* PbSnO3/K0.5Na0.5SbO3 on Sr0.5Ca0.5Zr0.75Ti0.25O3(001): an ML model of a dielectric-dependent hybrid + spin-orbit coupling (remark: this method failed a lab check) VBM of PbSnO3 relative to K0.5Na0.5SbO3 0.99 eV
* Na0.5K0.5TaO3/Ca0.5Ba0.5TiO3 on Ca0.5Pb0.5ZrO3(001): an ML model of a dielectric-dependent hybrid + spin-orbit coupling (remark: this method failed a lab check) VBM of K0.5Na0.5TaO3 relative to Ba0.5Ca0.5TiO3 -0.25 eV
* β-Ga0.75Al1.25O3/β-Ga1.5Al0.5O3 on β-Al0.25Ga1.75O3(010): an ML model of a dielectric-dependent hybrid + spin-orbit coupling (remark: this method failed a lab check) VBM of β-Al1.25Ga0.75O3 relative to β-Al0.5Ga1.5O3 -0.14 eV
* KNb0.5Ta0.5O3/Bi0.5Y0.5GaO3 on BaHf0.25Ti0.75O3(001): an ML model of a dielectric-dependent hybrid + spin-orbit coupling (remark: this method failed a lab check) VBM of KTa0.5Nb0.5O3 relative to Y0.5Bi0.5GaO3 -0.71 eV
* PbZr0.75Ti0.25O3/BaSnO3 on LaInO3(001): an ML model of a dielectric-dependent hybrid + spin-orbit coupling (remark: this method failed a lab check) VBM of PbZr0.75Ti0.25O3 relative to BaSnO3 1.29 eV
* LaLuO3/LaInO3 on BaZrO3(001): an ML model of a dielectric-dependent hybrid + spin-orbit coupling (remark: this method failed a lab check) VBM of LaLuO3 relative to LaInO3 0.16 eV
* LaLuO3/LaYO3 on SrZr0.25Sn0.75O3(001): an ML model of a dielectric-dependent hybrid + spin-orbit coupling (remark: this method failed a lab check) VBM of LaLuO3 relative to LaYO3 0.34 eV
* CaGe0.5Zr0.5O3/PbTi0.75Hf0.25O3 on K0.5Na0.5TaO3(001): an ML model of a dielectric-dependent hybrid + spin-orbit coupling (remark: this method failed a lab check) VBM of CaZr0.5Ge0.5O3 relative to PbHf0.25Ti0.75O3 -1.61 eV
* La0.5Bi0.5ScO3/Sr0.5Pb0.5TiO3 on NaTaO3(001): an ML model of a dielectric-dependent hybrid + spin-orbit coupling (remark: this method failed a lab check) VBM of La0.5Bi0.5ScO3 relative to Sr0.5Pb0.5TiO3 -0.16 eV
* β-In0.5Al1.5O3/β-Lu2O3 on β-Ga2O3(010): an ML model of a dielectric-dependent hybrid + spin-orbit coupling (remark: this method failed a lab check) VBM of β-Al1.5In0.5O3 relative to β-Lu2O3 -0.77 eV
* β-Ga0.5Al1.5O3/β-Al0.75In0.5Ga0.75O3 on β-Ga2O3(−201): an ML model of a dielectric-dependent hybrid + spin-orbit coupling (remark: this method failed a lab check) VBM of β-Al1.5Ga0.5O3 relative to β-Al0.75In0.5Ga0.75O3 -0.66 eV
* β-Al0.25In0.25Ga1.5O3/β-Ga0.75Al1.25O3 on β-In0.25Ga1.75O3(001): an ML model of a dielectric-dependent hybrid + spin-orbit coupling (remark: this method failed a lab check) VBM of β-Al0.25In0.25Ga1.5O3 relative to β-Al1.25Ga0.75O3 0.18 eV